Machine-learning estimates:

ML-r²SCAN+rVV10 run on Ta2C(0001)/YVO4(100) interface (remark: this method failed a lab check) finished: work of separation per unit area = 2.25 J/m^2
ML-r2SCAN meta-GGA run on Gd7LuO12 [I212121, no. 24], at a temperature of 300 K finished: isotopically pure lattice thermal conductivity = 9.5 W m-1 K-1
ML-r²SCAN+rVV10 with HSE06 band edges run on BaO2(001)/Ar(100) interface finished: valence band step from Ar to BaO2 = 5.53 eV
ML-r²SCAN+rVV10 run on Br3IPbTl2 [Immm, no. 71] finished: effective mass of holes = 0.33 m₀